Q: What does ML-DFT (r2SCAN) give for mercury in palladium at 600 K?
A: The intergranular segregation free energy is -0.23 eV.

Q: What does ML-DFT (PBEsol) give for Ti5AsSe4 (P-6m2)?
A: The estimated electronic band gap is 0.00 eV.

Task: estimate the ML-DFT (r2SCAN) result for rhombohedral KMg5Sn2 (R-3m).
Answer: shear modulus G 15.5 GPa

Task: estimate the ML-r²SCAN+rVV10 result for single-layer PbI2 supported on VSe2.
Answer: work of adhesion W_adh for rigid separation 0.20 J/m2

Q: What does ML-r²SCAN+rVV10 with HSE06 band edges give for the cubic Cu(100)/monoclinic As2S3(010) interface (remark: this method failed a lab check)?
A: The n-type Schottky barrier height is 1.31 eV.

Task: estimate the ML-r²SCAN with HSE06's shift result for amorphous Si7S48Te45 (remark: a learned potential made the glass; this method failed a lab check).
Answer: estimated Tauc-plot optical bandgap 0.76 eV

Q: What does ML-DFT (r2SCAN) give for Zr0.72Si0.11Hf0.09Ba0.08Ox glass (remark: a learned potential made the glass)?
A: The ε(0) is 19.5.

Q: What does ML-DFT (r2SCAN) give for tetragonal Sr2Zr3MgSn4 (P-4m2)?
A: The shear modulus G is 31.5 GPa.